These calculated values have been blurred a little, so none is exact

1. alpha-Al2O3 (R-3c), La on Al's site next to Ti on Al's site: approximate HSE06 transition level above valence band (+2/+1) 0.36 eV
2. o-hafnium(IV) oxide (Pca2_1), hydrogen at an interstitial site adjacent to hydrogen at an interstitial site: approximate HSE06 binding energy (positive if they attract) (H_i(+1) + H_i(+1) → H_i–H_i(+2)) -0.41 eV
3. diamond cubic elemental silicon, substitutional gallium adjacent to substitutional indium: approximate HSE06 binding energy (positive if they attract) (Ga_Si(-1) + In_Si(0) → Ga_Si–In_Si(-1)) 0.27 eV
4. hexagonal gallium mononitride, indium atom occupying a gallium lattice site adjacent to an indium atom occupying a gallium lattice site: approximate HSE06 binding energy (positive if they attract) (Fermi level at the conduction band's bottom) 0.22 eV